Estimated by a model fitted to DFT

estimated HSE06 predicts that the zinc–titanium complex (Zn_Zr–Ti_Zr) in monoclinic zirconium(IV) oxide (#14) (remark: shallow levels aren't counted) has a (2+/3+) charge transition level below the CBM of 5.06 eV. ML-r2SCAN predicts that vanadium diffusing interstitially in carborundum (#216) (3C, q = +3) has a migration barrier of 3.16 eV. ML-HSE06 predicts that the manganese–tin complex (Mn_i–Sn_Si) in elemental silicon has a complex binding energy (isolated defects minus complex) for (Sn_Si-Mn_i)^2+ from Sn_Si^0 + Mn_i^2+ of 0.1 eV. ML-predicted HSE06 predicts that the vacancy–phosphorus complex (V_Si–P_N) in β-trisilicon tetranitride (remark: shallow levels aren't counted) has a (2−/0) charge transition level above the VBM of 2.59 eV. estimated HSE06 predicts that the nitrogen–indium complex (N_i–In_Hf) in m-hafnium(IV) oxide has a complex binding energy (isolated defects minus complex) for (In_Hf-N_i)^2- from In_Hf^- + N_i^- of -0.11 eV. ML-estimated HSE06 gives the cobalt–germanium complex (Co_i–Ge_Al) in aluminium nitride a complex binding energy (isolated defects minus complex) for Fermi energy at mid-gap of -0.63 eV. ML-estimated r2SCAN gives vacancy-mediated phosphorus diffusion on the copper sublattice in copper a migration barrier of 0.89 eV. estimated HSE06 predicts that the hydrogen–sodium complex (H_i–Na_Ga) in gallium monoarsenide (remark: shallow levels aren't counted) has a (−/0) charge transition level above the VBM of 0.07 eV. ML-HSE06 predicts that interstitial vanadium paired with lithium replacing aluminum in α-aluminum(III) oxide has a complex binding energy (isolated defects minus complex) for (Li_Al-vanadium_i)^0 from Li_Al^2- + vanadium_i^2+ of 2.52 eV. estimated HSE06 gives He migration by the interstitial mechanism in InP (F-43m) (zinc-blende, charge 0) a migration barrier of 0.86 eV. ML-estimated HSE06 predicts that the scandium–germanium complex (Sc_C–Ge_C) in cubic diamond (carbon) has a complex binding energy (isolated defects minus complex) for (Ge_C-Sc_C)^0 from Ge_C^0 + Sc_C^0 of -0.13 eV. ML-estimated HSE06 predicts that the strontium–boron complex (Sr_Zr–B_Hf) in ordered Hf0.5Zr0.5O2 (#7) (modeled as an ordered alloy) has a complex binding energy (isolated defects minus complex) for (B_Hf-Sr_Zr)^0 from B_Hf^0 + Sr_Zr^0 of 1.84 eV. ML-HSE06 predicts that Sb on Si's site next to interstitial O in alpha-quartz SiO2 (P3221) (remark: shallow levels aren't counted) has a (−/0) charge transition level above the VBM of 2.82 eV. surrogate HSE06 predicts that the nickel–silicon complex (Ni_i–Si_In) in cubic diindium trioxide has a complex binding energy (isolated defects minus complex) for neutral pair from neutral constituents of 0.65 eV. surrogate r2SCAN predicts that selenium diffusing interstitially in titanium(IV) oxide (#136) (rutile, q = +2) has a migration barrier of 1.18 eV. surrogate HSE06 predicts that the strontium–carbon complex (Sr_Ge–C_Ge) in germanium has a complex binding energy (isolated defects minus complex) for Fermi energy at the valence band edge of 1.13 eV.